ML-r2SCAN+U predicts that Ga7Mn2Ni3O12 [P-1] has a maximum local magnetic moment of 4 μ_B.

ML-r2SCAN+U predicts that Ba2Y2Mg3Sc3Co5O20 [Pc] has a maximum local magnetic moment of 2.3 μ_B.

ML-DFT-r2SCAN gives NiNbMn2Co4 [P4/mmm] a maximum local magnetic moment of 3.4 μ_B.

ML-DFT-r2SCAN predicts that Nb6V2O7 [Fm-3m] has a maximum local magnetic moment of 1.6 μ_B.

ML-DFT-r2SCAN predicts that SrMg3Mn4O12 [Pmc21] has a maximum local magnetic moment of 2.5 μ_B.

ML-r2SCAN+U+rVV10 gives NiP4O11 [P21/c] a maximum local magnetic moment of 1.7 μ_B.

ML-DFT-r2SCAN gives LiCo2Ir5 [P4/mmm] a maximum local magnetic moment of 2.0 μ_B.

ML-DFT-r2SCAN gives VUC [C2/m] a maximum local magnetic moment of 0.9 μ_B.

ML-DFT-r2SCAN predicts that Ru2WReO8 [Pnn2] has a maximum local magnetic moment of 0.5 μ_B.

ML-DFT-r2SCAN predicts that HfTi4Cu [P4/mmm] has a maximum local magnetic moment of 0.5 μ_B.

ML-DFT-r2SCAN predicts that NaGd12Sb6 [P-31m] has a maximum local magnetic moment of 7 μ_B.

ML-DFT-r2SCAN predicts that YCr2InO5F [P1] has a maximum local magnetic moment of 2.7 μ_B.